# Estimates from a network trained on simulations

We ran ML-r2SCAN on MgTaRh (space group I4mm) and found that its bulk modulus K is 130 GPa. When Al2Ge2Au (space group #12) is calculated with ML-r2SCAN, the bulk modulus K is 84 GPa.